Q: What does ML-HSE06 give for ZnMg₄Nb₂O₁₀ [C2/m]?
A: The E_form is -2.65 eV/atom.

Task: estimate the ML-r2SCAN result for Ta6Ti10Nb3In6W5 [P42/mmc].
Answer: Drude plasma energy ħΩ_p 2.26 eV

Task: estimate the ML-r2SCAN+rVV10 with HSE06 band edges result for ML PtS₂ in contact with Al(110) (remark: this method failed a lab check).
Answer: Ec − EF at the interface 0.97 eV

Task: estimate the ML-r2SCAN+rVV10 with HSE06 band edges result for the cubic Co₂FeAl(100)/monoclinic AlWO₄(201̄) interface (remark: this method failed a lab check).
Answer: Ec − EF at the interface 0.41 eV

Q: What does ML-r2SCAN+rVV10 with HSE06 band edges give for P63/mmc Ti(10-10) on C2/m MgV2O6(001) (remark: this method failed a lab check)?
A: The Ec − EF at the interface is 0.52 eV.

Q: What does ML-r2SCAN+U give for MnSnO₄ [Cmmm]?
A: The K0 is 222 GPa.

Q: What does ML-r2SCAN give for Ti₂Ta₂AlPd₃(101̄0) [P6₃/mmc]?
A: The E_surf is 2.06 J m⁻².

Q: What does ML-r2SCAN give for Tb₆NiBi₂(101̄0) [P6̄2m]?
A: The electron work function is 3.15 eV.

Q: What does ML-r2SCAN+rVV10 give for Sn₇HgS₅ [Cmcm]?
A: The E_form is -0.33 eV/atom.

Q: What does an ML model of a learned potential give for melt-quenched amorphous GeSrScOxNy (Ge:Sr:Sc = 40:38:22, O:N = 68:32)?
A: The specific mass is 4.17 g/cm3.

Task: estimate the ML-r2SCAN result for Re in Cu at 700 K.
Answer: GB segregation free energy -0.26 eV

Task: estimate the ML-r2SCAN result for amorphous SiO2/HfO2 with an oxide layer of 75% Te and 25% Yb (remark: a learned potential made the glass; this method failed a lab check; the HfO2 is largely crystalline).
Answer: shift in threshold voltage -0.680 V